Surrogate-model predictions

Hf0.5Zr0.5O2 in hafnia's polar orthorhombic form, with Hf and Zr in alternate (001) planes, complex of iron in place of one zirconium atom and magnesium on the hafnium site by ML-HSE06 => binding energy associated with Fe_Zr(+1) + Mg_Hf(+1) → Fe_Zr–Mg_Hf(+2) 0.41 eV
sapphire (Al2O3), Be on Al's site next to N on O's site by estimated HSE06 (remark: shallow levels aren't counted) => ε(0/-1) measured down from the conduction band edge 5.89 eV
litharge-type SnO, W_int [+4] by surrogate r2SCAN => migration barrier 1.29 eV
cubic Sc2O3, first-neighbour pair formed by Zr occupying one Sc site and substitutional Fe on the Sc site by estimated HSE06 => binding energy of the pair in charge state -2 0.44 eV
GaP (space group F-43m), migration of interstitial Zr, zinc-blende, charge +4 by estimated r2SCAN => long-range migration barrier 2.24 eV
LiTaO3 (space group R3c), H_i [-1], rhombohedral by ML-estimated HSE06 => migration barrier 0.72 eV
hafnon, HfSiO4, Sr_Si-K_i complex by estimated HSE06 => binding energy (positive if they attract) (Sr_Si(0) + K_i(+1) → Sr_Si–K_i(+1)) 0.89 eV
tetragonal SrTiO3, substitutional Te on the O site as a nearest neighbour of one Y atom in place of a host Ti atom by estimated HSE06 (remark: shallow levels aren't counted) => ε(+1/-1) − E_V 1.56 eV
monoclinic HfO2, Li occupying one Hf site directly beside a single Li atom replacing Hf by ML-estimated HSE06 (remark: shallow levels aren't counted) => thermodynamic -3/-4 level above the valence band 2.17 eV
β-Ga2O3, first-neighbour pair formed by Si at a site normally held by Ga and substitutional Re on the Ga site by ML-HSE06 => complex binding energy for total charge +3 -0.6 eV
wurtzite GaN, Ca at a site normally held by Ga in the first coordination shell of the C-on-N substitution by surrogate HSE06 (remark: shallow levels aren't counted) => thermodynamic charge transition level (0/-1) from the valence band 0.84 eV
InGaZnO4 (space group P2/m), Sn on In's site next to Zr on Ga's site, an ordered alloy by estimated HSE06 => neutral complex dissociation energy -0.23 eV
2H-AlN, Sn_Al substitutional defect in the first coordination shell of substitutional Mg on the Al site by ML-estimated HSE06 => pair binding energy (Mg_Al(0) + Sn_Al(+1) → Mg_Al–Sn_Al(+1)) 0.11 eV
Y3Al5O12 (space group Ia-3d), As migration by the vacancy mechanism, garnet, on O's site, paired with a vacancy of O, charge +3 by ML-predicted r2SCAN => migration barrier 2.13 eV
C, Ga_C–V_C complex with charge 0, diamond-cubic by ML-HSE06 => energy barrier for diffusion (excluding formation) 9.31 eV
rutile SnO2 (space group P42/mnm), Br substituting for O immediately neighbouring one Br atom in place of a host O atom by ML-predicted HSE06 => fixed-charge binding energy for Br_O(+1) + Br_O(+2) → Br_O–Br_O(+3) -0.26 eV
diamond-cubic Ge (space group Fd-3m), Te on Ge's site next to interstitial Fe by surrogate HSE06 => Fermi-level-dependent binding energy at the conduction band's bottom 0.17 eV
alpha-quartz SiO2 (space group P3221), Ge_Si-Nb_Si complex by estimated HSE06 (remark: shallow levels aren't counted) => ε(-1/-2) referenced to the valence band edge 7.68 eV
4H-SiC, substitutional P on the C site adjacent to Ge substituting for C by ML-predicted HSE06 => neutral-state association energy -0.13 eV
rutile GeO2, titanium atom occupying a germanium site paired with tungsten at a germanium site by surrogate HSE06 => complex binding energy with E_F at mid-gap 0.16 eV
monoclinic ZrO2, Ga_Zr-Te_O complex by ML-estimated HSE06 => charge-conserving binding energy for Ga_Zr(-1) + Te_O(+4) → Ga_Zr–Te_O(+3) 2.89 eV
zinc-blende InP (space group F-43m), Sn in place of one In atom paired with a Cl_i interstitial by ML-HSE06 (remark: shallow levels aren't counted) => ε(+2/0) − E_V 0.47 eV
cubic In2O3, Ga on O's site next to interstitial N by ML-HSE06 (remark: shallow levels aren't counted) => transition level above valence band (+6/+4) 0.2 eV
zinc-blende ZnTe, -2 state of the Mg_Zn-V_Zn pair by surrogate r2SCAN => migration barrier 1.25 eV
Si3N4, Hf_i [+4], β-phase by ML-estimated r2SCAN => migration enthalpy 0.66 eV
zircon, ZrSiO4, complex of a P atom occupying a Si site and a Zn atom occupying a Si site by ML-estimated HSE06 => binding energy associated with P_Si(+1) + Zn_Si(-2) → P_Si–Zn_Si(-1) 0.75 eV
rock-salt MgO, La_Mg-La_Mg complex by estimated HSE06 => pair binding energy at total charge 0 0.12 eV
anatase TiO2, nearest-neighbour pair of the C_i defect and a single K atom replacing Ti by ML-estimated HSE06 (remark: shallow levels aren't counted) => (+1/-1) level measured from the valence band maximum 3.25 eV
YF3 (space group Pnma), Au_int in the +3 charge state, orthorhombic by ML-estimated r2SCAN => energy barrier for diffusion (excluding formation) 1.98 eV
SiGe, ordered as zinc blende (the real alloy is random), C_i-C_i pair by ML-HSE06 (remark: shallow levels aren't counted) => 0/-1 ionization level above the VBM 0.82 eV
zinc-blende GaAs, -3 state of Ga-site Fe with an adjacent Ga vacancy by ML-r2SCAN => activation energy for migration 1.95 eV
In0.5Ga0.5As, with In and Ga in alternate (001) planes (the real alloy is mostly random), nearest-neighbour pair of the F_As substitutional defect and S on the As sublattice by surrogate HSE06 (remark: shallow levels aren't counted) => +3/+1 transition level relative to the CBM (downward) 0.5 eV